{"compound": "ZnRuY₂", "space_group": "#63", "method": "ML-r²SCAN", "estimated band gap [eV]": 0.00}
{"compound": "Zn₃IrCa", "space_group": "#129", "method": "ML-r²SCAN", "estimated band gap [eV]": 0.00}